{"compound": "RaIn4", "space_group": "I4/mmm, tetragonal", "method": "ML-r2SCAN meta-GGA", "ΔEf [eV/atom]": -0.48}
{"compound": "InAs0.625P0.375–In0.4375Ga0.5625As0.25P0.75 heterointerface grown on GaAs(001)", "method": "ML-HSE06 with spin–orbit coupling", "remark": "this method failed a lab check", "VBO (first layer relative to the second layer) [eV]": 0.45}
{"compound": "MgS0.625Te0.375–InAs heterointerface grown on InP(001)", "method": "ML-HSE06 with spin–orbit coupling", "remark": "this method failed a lab check", "VBO (first layer relative to the second layer) [eV]": -1.00}
{"compound": "Zr4Nb9In3Sb12Se12", "space_group": "Cmme, orthorhombic", "method": "ML-r2SCAN+rVV10", "bulk modulus [GPa]": 92}
{"compound": "RuAg2", "space_group": "I4/mmm", "method": "ML-r2SCAN meta-GGA", "remark": "without LO-TO splitting", "maximum zone-center phonon frequency (no LO-TO splitting) [cm-1]": 230}
{"compound": "Nb4Hf5", "space_group": "I4/mmm, tetragonal", "system": "(213)-oriented surface", "method": "ML-r2SCAN meta-GGA", "work function Φ [eV]": 3.73}
{"compound": "Na2S(111) on a Si(100) substrate", "method": "ML-r2SCAN+rVV10", "remark": "this method failed a lab check", "W_sep [J m-2]": 0.65}
{"compound": "a-SiO2/a-HfO2 heterostructure with a ternary oxide interlayer of 50 cation% Nd and 50 cation% Zr", "method": "ML-r2SCAN meta-GGA", "remark": "a learned potential made the glass; this method failed a lab check; the HfO2 is largely crystalline", "threshold-voltage change (ΔVTH) [V]": -0.350}
{"compound": "amorphous gallium-germanium-silicon (8 at.% Ga, 29 at.% Ge and 63 at.% Si)", "method": "ML-r2SCAN+D3", "remark": "a learned potential made the glass", "form. energy [eV/atom]": -0.42}
{"compound": "ML MoSi2N4 contacted by TiS2", "method": "ML-r2SCAN+rVV10 with HSE06 band edges", "remark": "this method failed a lab check", "n-type Schottky barrier [eV]": 1.94}
{"compound": "Bi2SiO5", "space_group": "P21/c, monoclinic", "method": "ML-r2SCAN meta-GGA", "remark": "without LO-TO splitting", "maximum zone-center phonon frequency (no LO-TO splitting) [cm-1]": 981}
{"compound": "Sc in Cu at 450 K", "method": "ML-r2SCAN meta-GGA", "free energy of grain boundary segregation [eV]": -0.86}
{"compound": "Rh2Ge on Ge(110)", "method": "ML-r2SCAN with HSE06 band edges", "remark": "this method failed a lab check", "n-type Schottky barrier [eV]": 0.59}
{"compound": "Ni3HgF8", "space_group": "P2, monoclinic", "system": "(11-1)-oriented surface", "method": "ML-r2SCAN+U", "surface energy [J m-2]": 0.61}
{"compound": "LiGeO2F", "space_group": "C2/m, monoclinic", "method": "ML-r2SCAN+rVV10", "effective mass of electrons [m0]": 0.49}
{"compound": "Al0.1875Ga0.8125As/Si0.3125Ge0.6875 on AlAs(001)", "method": "ML-HSE06 with spin–orbit coupling", "remark": "this method failed a lab check", "CBO (second layer relative to the first layer) [eV]": -0.15}
{"compound": "Er2HfSi3", "space_group": "Fmmm, orthorhombic", "system": "(100)-oriented surface", "method": "ML-r2SCAN+rVV10", "work function Φ [eV]": 3.72}
{"compound": "BaHg2O3", "space_group": "Immm, orthorhombic", "method": "ML-r2SCAN meta-GGA", "static dielectric constant": 26.3}
{"compound": "Ba2O(N3)F", "space_group": "Pc, monoclinic", "method": "ML-r2SCAN+rVV10", "effective mass of electrons [m0]": 2.07}
{"compound": "Sr4AcCeHfNbN8", "space_group": "Pmn21, orthorhombic", "method": "ML-r2SCAN meta-GGA", "effective mass of electrons [m0]": 5.2}
{"compound": "K2GeTe2", "space_group": "R-3m", "system": "(0001) surface", "method": "ML-r2SCAN meta-GGA", "valence band maximum below the vacuum level [eV]": 2.81}
{"compound": "Hf2Ta3B6", "space_group": "Cmmm", "system": "(010) surface", "method": "ML-r2SCAN meta-GGA", "work function Φ [eV]": 4.33}
{"compound": "YScTe3", "space_group": "Pnma", "system": "(121) surface", "method": "ML-r2SCAN+rVV10", "valence band maximum below the vacuum level [eV]": 5.35}
{"compound": "ZrNi3 on Cd2SeTe(001)", "method": "ML-r2SCAN with HSE06 band edges", "remark": "this method failed a lab check", "n-type Schottky barrier [eV]": -0.02}